Neural-network predictions.

Calculations on ZnCu2Ru3 (space group P4/mmm) with ML-DFT-r2SCAN yield a transverse elastic wave velocity v_t of 2.7 km/s.

Calculations on Hf4Al3Zn8GaIr16 (space group P4/mmm) with ML-DFT-r2SCAN yield a transverse elastic wave velocity v_t of 2.6 km/s.

Calculations on Eu3WO7 (space group Cmcm, No. 63) with ML-DFT-r2SCAN yield a transverse elastic wave velocity v_t of 2.9 km/s.

With ML-r²SCAN+rVV10, we obtain for SrHfSiO5 (space group C2/c, No. 15) a transverse elastic wave velocity v_t of 3.1 km/s.

With ML-r²SCAN+rVV10, we obtain for Y4BiIn2Se (space group P2/m, No. 10) a transverse elastic wave velocity v_t of 2.2 km/s.

Calculations on Y2Au2SeAg (space group P-6m2) with ML-r²SCAN+rVV10 yield a transverse elastic wave velocity v_t of 1.6 km/s.

With ML-DFT-r2SCAN, we obtain for Pr2Hg (space group Pnma, No. 62) a transverse elastic wave velocity v_t of 1.4 km/s.

Calculations on YPdSi (space group I41md, No. 109) with ML-DFT-r2SCAN yield a transverse elastic wave velocity v_t of 2.5 km/s.

Calculations on TaTiB2Sb2 (space group P-31m) with ML-DFT-r2SCAN yield a transverse elastic wave velocity v_t of 2.3 km/s.

With ML-DFT-r2SCAN, we obtain for PdVAl2 (space group Pmna, No. 53) a transverse elastic wave velocity v_t of 3.5 km/s.

Calculations on Mg3TaPd4 (space group P4/mmm, No. 123) with ML-DFT-r2SCAN yield a transverse elastic wave velocity v_t of 2.4 km/s.

With ML-DFT-r2SCAN, we obtain for LaNi4Sn12 (space group Im-3) a transverse elastic wave velocity v_t of 2.0 km/s.

With ML-r²SCAN+rVV10, we obtain for Ag4CuSe4 (space group P1, No. 1) a transverse elastic wave velocity v_t of 1.2 km/s.

Calculations on CaAuIn2Ga (space group Imm2, No. 44) with ML-DFT-r2SCAN yield a transverse elastic wave velocity v_t of 1.7 km/s.

With ML-DFT-r2SCAN, we obtain for SrScMgZn (space group C2/m, No. 12) a transverse elastic wave velocity v_t of 2.3 km/s.

Calculations on AgCuIn (space group Fmm2, No. 42) with ML-DFT-r2SCAN yield a transverse elastic wave velocity v_t of 1.8 km/s.